At the ML-r²SCAN and r²SCAN+rVV10 level, monoclinic IrTlEuI6 in C2/m shows an electronic dipole polarizability of 50.9 Å³ per formula unit.

According to ML-HSE06, orthorhombic FeZn3Si2O8 in Pmc2_1 has an electronic dipole polarizability of 16.3 Å³ per formula unit.